# Predictions of a model fitted to DFT for materials that may not exist

We ran ML-HSE06 + SOC on ZnS0.25Se0.75/Zn0.875Cd0.125S0.75Te0.25 on Ge(001) (remark: this method failed a lab check) and found that its electron barrier from ZnS<sub>0.25</sub>Se<sub>0.75</sub> into Zn<sub>0.875</sub>Cd<sub>0.125</sub>S<sub>0.75</sub>Te<sub>0.25</sub> is -0.05 eV.
When a neutral O vacancy in Ra2BaIrO6 [C2/m] (O-rich) is calculated with ML-r2SCAN, the formation energy is 3.01 eV.
When tetragonal Cu<sub>2</sub>SiTe<sub>4</sub> [I-42m] is calculated with ML-r2SCAN+rVV10, the free-carrier plasma frequency is 3.30 eV.
When monoclinic Br<sub>8</sub>Ga<sub>2</sub>Hg [C2/m] is calculated with ML-r2SCAN+rVV10, the effective hole mass is 3.10 mₑ.